These calculated values have been blurred a little, so none is exact

zircon-type HfSiO4, (H_i–V_Hf) defect complex by approximate DFT-HSE06 => E_b for neutral defects (energy released on pairing) 5.75 eV
wurtzite ZnO, (H_i–N_O) defect complex by approximate DFT-HSE06 => E_b for neutral defects (energy released on pairing) 2.51 eV
molybdenite (MoS2) [P6_3/mmc, no. 194], (O_S–Nb_Mo) defect complex by approximate DFT-HSE06 => E_b for neutral defects (energy released on pairing) 0.17 eV
m-HfO2, (Si_Hf–F_O) defect complex by approximate DFT-HSE06 => E_b for neutral defects (energy released on pairing) 0.98 eV
InGaZnO4 [P2/m], Al on Zn's site next to a vacancy of Ga, an ordered alloy by approximate DFT-HSE06 (remark: the host may rearrange around Al_Zn–v_Ga(+1); Al_Zn–v_Ga can rearrange into a lower defect; the host may rearrange around v_Ga(0); v_Ga can rearrange into a lower defect) => E_b for (Al_Zn-V_Ga)[+1] from Al_Zn[+1] + V_Ga[0] (energy released on pairing) 0.77 eV
alpha-Al2O3, (O_i–Y_Al) defect complex by approximate DFT-HSE06 => E_b for (Y_Al-O_i)[+2] from Y_Al[+1] + O_i[+1] (energy released on pairing) 0.85 eV
cubic Y2O3 [Ia-3], Al on Y's site next to Al on Y's site by approximate DFT-HSE06 (remark: the host may rearrange around Al_Y–Al_Y(+2)) => E_b for Fermi level at the host's own trapped hole's level (energy released on pairing) -0.57 eV
ordered Hf0.5Zr0.5O2 [Pc, no. 7], (Ti_Hf–La_Zr) defect complex, long-range-ordered alloy by approximate DFT-HSE06 => E_b for (La_Zr-Ti_Hf)[-1] from La_Zr[-1] + Ti_Hf[0] (energy released on pairing) 0.16 eV
cubic InP [F-43m, no. 216], (C_P–C_P) defect complex by approximate DFT-HSE06 => E_b for (C_P-C_P)[-2] from C_P[-1] + C_P[-1] (energy released on pairing) -0.5 eV
rhombohedral LaAlO3 [R-3c, no. 167], (V_Al–Hf_Al) defect complex by approximate DFT-HSE06 => E_b for E_F = E_v + E_g/2 (energy released on pairing) 0.08 eV
cubic diamond (C), (H_i–As_C) defect complex by approximate DFT-HSE06 => E_b for (As_C-H_i)[0] from As_C[+1] + H_i[-1] (energy released on pairing) 0.69 eV
wurtzite GaN [P6_3mc, no. 186], (Mn_Ga–Cd_Ga) defect complex by approximate DFT-HSE06 => E_b for p-type limit, E_F = E_v (energy released on pairing) 0.46 eV
α-quartz SiO2, (P_Si–F_O) defect complex by approximate DFT-HSE06 => E_b for (F_O-P_Si)[-2] from F_O[-1] + P_Si[-1] (energy released on pairing) 0.24 eV
beta-Si3N4 [P63/m], Ge on Si's site next to O on N's site by approximate DFT-HSE06 (remark: the host may rearrange around Ge_Si–O_N(-3); some electrons of Ge_Si–O_N(-3) may be the host's own; the host may rearrange around O_N(-1)) => E_b for (Ge_Si-O_N)[-3] from Ge_Si[-2] + O_N[-1] (energy released on pairing) 0.3 eV
diamond cubic Si [Fd-3m, no. 227], (C_i–Sb_Si) defect complex by approximate DFT-HSE06 => E_b for (Sb_Si-C_i)[+1] from Sb_Si[+1] + C_i[0] (energy released on pairing) 0.75 eV
Si2N2O [Cmc2_1, no. 36], (V_N–C_N) defect complex by approximate DFT-HSE06 (remark: C_N–v_N can rearrange into a lower defect; v_N can rearrange into a lower defect) => E_b for (C_N-V_N)[+2] from C_N[+1] + V_N[+1] (energy released on pairing) 0.55 eV
zincblende CdTe [F-43m, no. 216], (As_Te–Ag_Cd) defect complex by approximate DFT-HSE06 => E_b for (Ag_Cd-As_Te)[-2] from Ag_Cd[-1] + As_Te[-1] (energy released on pairing) -0.76 eV
4H-SiC, (V_Si–F_C) defect complex by approximate DFT-HSE06 (remark: v_Si can rearrange into a lower defect) => E_b for p-type limit, E_F = E_v (energy released on pairing) 3.01 eV
CuAu-I ordered In0.5Ga0.5As, (V_As–Si_Ga) defect complex, long-range-ordered alloy by approximate DFT-HSE06 => E_b for neutral defects (energy released on pairing) 0.11 eV
3C-GaP, (V_P–Cd_Ga) defect complex by approximate DFT-HSE06 (remark: v_P can rearrange into a lower defect) => E_b for p-type limit, E_F = E_v (energy released on pairing) 1.46 eV
tetragonal SrTiO3 [I4/mcm, no. 140], (Na_Sr–F_O) defect complex by approximate DFT-HSE06 (remark: sensitive to the host's soft mode; the perfect host can distort, which the reference lacks) => E_b for n-type limit, E_F = E_c (energy released on pairing) -0.17 eV
A-type La2O3, (N_O–Hf_La) defect complex by approximate DFT-HSE06 => E_b for (Hf_La-N_O)[-2] from Hf_La[-1] + N_O[-1] (energy released on pairing) 0.17 eV
zincblende GaAs, (Cu_Ga–B_Ga) defect complex by approximate DFT-HSE06 => E_b for n-type limit, E_F = E_c (energy released on pairing) 0.16 eV
2H-AlN, (N_i–S_N) defect complex by approximate DFT-HSE06 (remark: the host may rearrange around S_N–N_i(+2)) => E_b for (S_N-N_i)[+2] from S_N[+1] + N_i[+1] (energy released on pairing) -1.2 eV
bixbyite In2O3 [Ia-3, no. 206], (O_i–H_i) defect complex by approximate DFT-HSE06 => E_b for (H_i-O_i)[-1] from H_i[+1] + O_i[-2] (energy released on pairing) 1.3 eV